Estimates, from a fitted model

ML-estimated band gap [eV]:
Co0.23Sn0.77O2 is 2.73
NiPF (C2/m, #12) is 1.90
ZnSe0.1S0.9 is 3.36
CaTi(VO4)2 is 2.61
Li2NaLaCl6 is 6.84
Ge0.67Sn0.33Ga2Te4 is 0.87
S3O2 (P21/c, #14) is 3.07
Cs2Ga2O5 is 4.14
Sr2MnCo2(NO)2 is 0.84
Y2AlO4F is 6.65
ZnH2S2 is 4.33
MnInAlS4 is 3.16
Tl0.98Cs0.02Cl is 3.37
BaTiHgSe4 is 1.90
Ge0.4TeAl0.6 is 1.34
ZnTi4(NO4)6 is 3.29